Neural-network predictions for possibly hypothetical materials.

crystal & space group & case & method & remark & result \\
\hline
Re₄CuIn₃Ba₈N₁₆ & P2₁/c, no. 14 & - & ML-DFT-r2SCAN & - & modulus of elasticity in shear 28.0 GPa \\
Rh in Al at 400 K & - & - & ML-DFT-r2SCAN & - & grain boundary segregation free energy -0.52 eV \\
amorphous As20S80 & - & - & ML-r2SCAN+D3 & a learned potential made the glass & estimated energy gap excluding band tails 2.23 eV \\
Ba2InOsO6 & Fm-3m & neutral Ba vacancy, Ba-rich & ML-DFT-r2SCAN & - & formation energy E_f 7.05 eV \\